Predictions of a model fitted to DFT for known or invented materials.

1. cubic CoSi(110) contact on cuprite Cu$_2$O(110): ML-r²SCAN+rVV10 with HSE06 band edges (remark: this method failed a lab check) Φ$_{Bn}$ 0.9 eV